| formula | symmetry | case | functional | remark | result |
|---|---|---|---|---|---|
| LiGaNbN3 | No. 4 | (10-2) surface plane | ML-r2SCAN | - | specific surface energy 1.3 J/m² |
| ordered CaIn3GaTe0.75Se2.25 | No. 2 | - | ML-r2SCAN+rVV10 | - | isotopically pure average lattice thermal conductivity at 300 K (r2SCAN, BTE) 0.7 W/m-K |
| Bi3Ni in contact with a-Al2O3 | - | - | ML-r2SCAN | a learned potential made the glass; this method failed a lab check | effective work function (EWF) 4.3 eV |
| Ga2SiO5 | No. 36 | - | ML-r2SCANh | - | clamped-ion dielectric permittivity ε(∞) 2.9 |